compound  functional  remark  low-frequency dielectric constant
a-Bi<sub>27.3</sub>Si<sub>10.6</sub>O<sub>62.1</sub>  ML-DFT (r2SCAN)  a learned potential made the glass  20
amorphous Ge77S23 oxide  ML-DFT (r2SCAN)  a learned potential made the glass  5.9
a-Ta<sub>21.5</sub>Pb<sub>8.5</sub>Na<sub>5.3</sub>O<sub>64.8</sub>  ML-DFT (r2SCAN)  a learned potential made the glass  19
a-Si<sub>31.6</sub>B<sub>6.1</sub>Al<sub>5.6</sub>O<sub>8.5</sub>N<sub>48.2</sub>  ML-DFT (r2SCAN)  a learned potential made the glass  8
amorphous Ge25As27Se48  ML-DFT (r2SCAN)  a learned potential made the glass  11
non-crystalline silicon aluminum oxide (Si₀.₈₇Al₀.₁₃O₁.₉₃₅)  ML-DFT (r2SCAN)  a learned potential made the glass  4.1
a-Zr<sub>28.3</sub>Ti<sub>3</sub>Hf<sub>2</sub>O<sub>66.7</sub>  ML-DFT (r2SCAN)  a learned potential made the glass  24
amorphous La54Zr40S6 oxide  ML-DFT (r2SCAN)  a learned potential made the glass  24
amorphous barium-silicon-antimony-selenium (33 at.% Ba, 8 at.% Si, 17 at.% Sb and 42 at.% Se)  ML-DFT (r2SCAN)  a learned potential made the glass  18
a-Al<sub>15</sub>B<sub>13.7</sub>Si<sub>12.9</sub>O<sub>37.4</sub>N<sub>21</sub>  ML-DFT (r2SCAN)  a learned potential made the glass  6.5
amorphous Ga28Ge4Sb9Se59  ML-DFT (r2SCAN)  a learned potential made the glass  15
a-Si<sub>22.2</sub>W<sub>7.3</sub>Zn<sub>2.2</sub>O<sub>68.4</sub>  ML-DFT (r2SCAN)  a learned potential made the glass  5.3